Estimated by a model fitted to DFT

GeO₂ in P4₂/mnm, tetragonal, Sb interstitial migration, rutile, net charge +5; ML-predicted r2SCAN meta-GGA; migration barrier 2.07 eV
CaF₂ in Fm3̄m, cubic, La interstitial migration, fluorite-type, triply positive; ML-estimated HSE06 hybrid DFT; migration barrier 3.04 eV
BAs in F-43m, Be migration by the interstitial mechanism, zinc-blende, charge +2; ML-estimated r2SCAN meta-GGA; migration barrier 1.11 eV
AlAs in F-43m, Be migration by the interstitial mechanism, zinc-blende, charge 0; surrogate r2SCAN meta-GGA; migration barrier 0.71 eV
Al₂O₃ in C2/m, monoclinic, As interstitial migration, θ-phase, triply positive; estimated r2SCAN meta-GGA; migration barrier 1.12 eV
ZrSiO₄ in I4₁/amd, tetragonal, Sb interstitial migration, zircon-type, singly negative; ML-estimated r2SCAN meta-GGA; migration barrier 0.51 eV
C in Fd3̄m, cubic, diffusion of the Lu(C)-V(C) complex, diamond-cubic, triply positive; surrogate HSE06 hybrid DFT; migration barrier 7.57 eV
ZnSe in F-43m, Be migration by the interstitial mechanism, zinc-blende, charge +2; surrogate r2SCAN meta-GGA; migration barrier 0.64 eV
Ge in Fd-3m, Au migration by the interstitial mechanism, diamond-cubic, charge +1; estimated HSE06 hybrid DFT; migration barrier 0.18 eV
Si₃N₄ in P6₃/m, hexagonal, In interstitial migration, β-phase, triply positive; estimated r2SCAN meta-GGA; migration barrier 0.18 eV
ZnS in F4̄3m, cubic, W interstitial migration, zinc-blende, triply positive; estimated r2SCAN meta-GGA; migration barrier 1.37 eV
SiC in F-43m, Cd migration by the vacancy mechanism, 3C, on Si's site, paired with a vacancy of Si, charge -4; ML-predicted HSE06 hybrid DFT; migration barrier 3.8 eV
InGaZnO₄ in P2/m, monoclinic, As interstitial migration, ordered crystalline, singly positive; ML-predicted r2SCAN meta-GGA; migration barrier 0.95 eV
Ga2O3 in C2/m, Te migration by the interstitial mechanism, β-phase, charge +6; ML-estimated r2SCAN meta-GGA; migration barrier 2.41 eV
GaSb in F-43m, Pd migration by the interstitial mechanism, zinc-blende, charge +2; surrogate r2SCAN meta-GGA; migration barrier 0.6 eV
AlN in P6₃mc, hexagonal, Si interstitial migration, wurtzite, doubly positive; ML-r2SCAN meta-GGA; migration barrier 1.34 eV
La2O3 in P-3m1, P migration by the interstitial mechanism, hexagonal, charge +1; ML-estimated r2SCAN meta-GGA; migration barrier 1.2 eV
TaN in P6̄m2, hexagonal, diffusion of the P(Ta)-V(Ta) complex, WC-type; ML-predicted r2SCAN meta-GGA; migration barrier 3.7 eV
YOF in R3̄m, rhombohedral, B interstitial migration, rhombohedral, singly positive; surrogate r2SCAN meta-GGA; migration barrier 0.95 eV
Y3Al5O12 in Ia-3d, Cd migration by the interstitial mechanism, garnet, charge 0; ML-predicted HSE06 hybrid DFT; migration barrier 0.56 eV
MgO in Fm-3m, Ge migration by the vacancy mechanism, rock-salt, on Mg's site, paired with a vacancy of Mg, charge 0; ML-r2SCAN meta-GGA; migration barrier 2.57 eV
LiTaO₃ in R3c, rhombohedral, Sb interstitial migration, rhombohedral, net charge +5; ML-estimated r2SCAN meta-GGA; migration barrier 3.61 eV
Y₂O₃ in Ia3̄, cubic, S interstitial migration, bixbyite, net charge 0; ML-r2SCAN meta-GGA; migration barrier 1.26 eV
BeO in P6₃mc, hexagonal, diffusion of the S(O)-V(O) complex, wurtzite, doubly positive; ML-predicted r2SCAN meta-GGA; migration barrier 2.65 eV